{"compound": "Ge2MoO7", "space_group": "P1, #1", "method": "ML-r²SCAN, with HSE06's ε∞", "static dielectric constant": 11.9}
{"compound": "CaCdHf2O6", "space_group": "Pmc2_1, #26", "method": "ML-r²SCAN and HSE06", "static dielectric constant": 34.2}
{"compound": "Ga12GeRu2S21", "space_group": "P-6m2", "method": "ML-r²SCAN", "static dielectric constant": 11.2}
{"compound": "Ga2MgPtO6", "space_group": "Cm, #8", "method": "ML-r²SCANh", "static dielectric constant": 9.2}
{"compound": "Zr2O(VO4)2", "space_group": "Cmce, #64", "method": "ML-r²SCAN", "static dielectric constant": 16.3}
{"compound": "β-BaZrP2O8", "method": "ML-r²SCAN", "static dielectric constant": 13.7}
{"compound": "Ac3La9Al4O24", "space_group": "P-42_1m, #113", "method": "ML-r²SCAN", "static dielectric constant": 21.7}
{"compound": "CrTlO4", "space_group": "Cm, #8", "method": "ML-r²SCAN", "static dielectric constant": 13.5}
{"compound": "Ag2Sc2Te3S", "space_group": "C2, #5", "method": "ML-r²SCAN and r²SCAN+rVV10", "static dielectric constant": 12.8}
{"compound": "SnS3O8", "space_group": "Pbca", "method": "ML-r²SCAN", "static dielectric constant": 9.2}
{"compound": "K4SnO3", "space_group": "Pbca, #61", "method": "ML-r²SCAN and r²SCAN+rVV10", "static dielectric constant": 8.2}
{"compound": "Sr4BiCoTe", "space_group": "I4mm, #107", "method": "ML-r²SCAN and r²SCAN+rVV10", "static dielectric constant": 19.2}
{"compound": "Ba2AlGeP", "space_group": "P2_1/m, #11", "method": "ML-r²SCAN and r²SCAN+rVV10", "static dielectric constant": 23.4}
{"compound": "Na3GaAl4O9", "space_group": "C2/m, #12", "method": "ML-r²SCAN", "static dielectric constant": 9.2}
{"compound": "CaSnO3 (calcium tin oxide)", "space_group": "Imma, #74", "method": "ML-r²SCAN", "static dielectric constant": 19.1}
{"compound": "Sr2GdBiO6", "space_group": "P2_1/c, #14", "method": "ML-r²SCAN", "static dielectric constant": 19.6}
{"compound": "HfSnO4", "space_group": "P-4m2, #115", "method": "ML-r²SCAN", "static dielectric constant": 18.2}
{"compound": "Li2ZnS2", "space_group": "P3m1", "method": "ML-r²SCAN+rVV10 and PBEsol+U", "static dielectric constant": 10.9}
{"compound": "LuBiO3", "space_group": "C2/c", "method": "ML-r²SCAN", "static dielectric constant": 27.1}
{"compound": "CaMnAl2O6", "space_group": "P21", "method": "ML-r²SCAN+U and HSE06", "static dielectric constant": 12.2}
{"compound": "Rb2CoSe2", "space_group": "Ibam", "method": "ML-r²SCAN+rVV10 and HSE06", "static dielectric constant": 6.9}
{"compound": "RbSrLuTeO6", "space_group": "F-43m, #216", "method": "ML-r²SCAN and HSE06", "static dielectric constant": 17.9}
{"compound": "SrAu2GeSe2S2", "space_group": "C2, #5", "method": "ML-r²SCAN and r²SCAN+rVV10", "static dielectric constant": 14.1}
{"compound": "CaTi2O5", "space_group": "Pnma, #62", "method": "ML-r²SCANh", "static dielectric constant": 14.7}